Machine-learning estimates, not calculations

Pm-3n Mo3Ge (111)/Pm-3n Mo3Ga (100) / estimated r²SCAN+rVV10 / work of separation per unit area: 4.96 J/m2
Fm-3m Al(111) on R-3m TlBiS2(0001) / estimated r²SCAN+rVV10 (remark: this method failed a lab check: work of separation) / work of separation per unit area: 0.36 J/m2